Estimates for ideal, clean interfaces

We ran estimated r2SCAN+rVV10 on the Hf (0001)–ZrO2-terminated BaZrO₃ (001) interface (remark: this method failed a lab check: a work of adhesion's change between two substrates) and found that its work of separation is 1.78 J/m².